{"compound": "cubic MnFeIrSi", "space_group": "F-43m", "method": "ML-r2SCAN", "plasma energy ħω_p [eV]": 2.9}
{"compound": "VFeSb(100)/GeSe(001), fit 3", "method": "ML-r2SCAN+rVV10", "remark": "this method failed a lab check", "work of separation W_sep [J m-2]": 1.7}